# A fitted model's guesses for possibly hypothetical materials (not simulated directly)

Compound  Space group  Case  Theory  Remark  Result
lanthanum aluminum protactinium oxide La3AlPaO  R3m  -  ML-r²SCAN+rVV10  -  B_0 59 GPa
H16 N14 O1  P-1  -  ML-hybrid DFT (HSE06)  -  estimated energy band gap 5.3 eV
C8H10N6O2  P21/c  -  ML-r²SCAN+rVV10  -  enthalpy of formation -0.2 eV/atom
defect pyrochlore silver metaantimonate  -  -  ML-DFT (r2SCAN)  -  electronic dielectric constant 4.3
AcAgSr2  P4/nmm  (103) surface  ML-r²SCAN+rVV10  -  surface energy σ 0.6 J/m^2
melt-quenched amorphous Al19.8Si13.6Hf3.3O63.4  -  -  ML-r²SCAN with HSE06's shift  a learned potential made the glass; this method failed a lab check  estimated optical band gap (Tauc) 6.2 eV
Al1 As1 S1 Zn1  R3m  substitutional Li on the Zn site (Li_Zn), in the growth that favours it most  ML-r²SCAN with HSE06 band edges  further charges may be stable  ΔH_f (E_F = E_VBM + E_g/2) 0.3 eV
melt-quenched amorphous Hf29.1Mg6.4O64.5  -  -  ML-r²SCAN+rVV10  a learned potential made the glass  tensile modulus 149 GPa
titanium selenide Ti29Se30  Cm  -  ML-DFT (PBEsol)  -  enthalpy of formation -1.2 eV/atom
Zn12Ti23GeO60  Cm  -  ML-DFT (r2SCAN)  -  electron band mass 4 m_0
Bi(0001) on LiYF4(101) (scheelite structure)  -  -  ML-r²SCAN+rVV10 with HSE06 band edges  -  Schottky barrier to the conduction band 4.2 eV
strontium pyroniobate  Cmcm  -  ML-r²SCANh  -  electronic dielectric constant 4.3
melt-quenched amorphous SiSbTeSe (atomic ratio Si:Sb:Te:Se = 5:6:74:15)  -  -  ML-r²SCAN+rVV10  a learned potential made the glass  tensile modulus 18 GPa
Si9H6O2  P-1  -  ML-r²SCAN+rVV10  -  hole mass 1.1 m_0
nickel difluoride  Pa-3  (111) face, from the bulk band edges  ML-hybrid DFT (HSE06)  -  ionization potential 9.4 eV
bilayer TlGeTe3  -  -  ML-r²SCAN+rVV10  this method failed a lab check  work of separation 0.32 J/m^2
copper rhodium oxide CuRhO2  R-3m  substitutional Co on the Rh site (Co_Rh)  ML-r²SCAN with HSE06 band edges  further charges may be stable  (0/-) CTL above the VBM 1.4 eV
Bi2 Mg1 O9 Sb2  Cmc2_1  (110) face  ML-r²SCAN+rVV10  -  surface energy σ 1.3 J/m^2
cesium beryllium bismuth antimonide Cs4BeBiSb  R3m  temperature: 300  ML-r²SCAN+rVV10  -  average LTC at 300 K excluding isotope scattering, from r2SCAN Boltzmann transport calculations 0.5 W/(m K)
vanadium chromium carbide V2Cr2C3  R-3m  (0001) face  ML-DFT (r2SCAN)  -  surface energy σ 1.9 J/m^2
HgZn3Se4  Pmn21  Li on Hg's site  ML-r²SCAN+rVV10 with HSE06 band edges  further charges may be stable  (0/-) CTL above the VBM 0.0 eV
stack with a mixed oxide of boron (75%) and mercury (25%) between amorphous SiO2 and amorphous HfO2  -  -  ML-DFT (r2SCAN)  a learned potential made the glass; this method failed a lab check; the HfO2 is largely crystalline  threshold voltage shift -0.57 V
Cmcm YGe3(010) on P63/mmc WB2(10-12)  -  -  ML-r²SCAN+rVV10  this method failed a lab check  work of separation 3.0 J/m^2
K0.5Ag0.5SbO3–Ca0.5Pb0.5Sn0.5Ti0.5O3 heterointerface on SrTiO3(001)  -  -  an ML model of a dielectric-dependent hybrid+SOC  this method failed a lab check  CBO (Ca0.5Pb0.5Sn0.5Ti0.5O3 − K0.5Ag0.5SbO3) 2.9 eV
Fe8Co2Ir  C2/m  (112) surface  ML-DFT (r2SCAN)  -  work function φ 4.8 eV
Ga4Hg2Te4SeO3  P2/m  -  ML-r²SCAN+rVV10  -  electron band mass 0.19 m_0
Bi3 Gd2 O12 Sb3  Pbam  -  ML-hybrid DFT (HSE06)  -  electronic dielectric constant 4.7
amorphous Y0.9Mg0.1O0.88N0.38 on GaN  -  -  ML-r²SCAN with hybrid band edges  a learned potential made the glass; this method failed a lab check  conduction band offset (Y0.9Mg0.1O0.88N0.38 minus GaN) 0.8 eV
Nb3Al13 intermetallic  R3c  -  ML-r²SCAN, from the Fermi surface  -  directionally averaged Drude plasma energy 2.8 eV
hexagonal AuK₅P₂  P6₃/mmc  Tm on the K site  ML-r²SCAN+rVV10 with HSE06 band edges  further charges may be stable; 4f levels left out  (+/0) CTL above the VBM 1.0 eV
potassium yttrium actinium oxide K3YAc2O6  C2/m  (001) face  ML-r²SCAN+D4  -  ionization potential 2.0 eV
barium strontium calcium arsenide BaSr4CaAs8  Fdd2  -  ML-hybrid DFT (HSE06)  -  estimated energy band gap 1.2 eV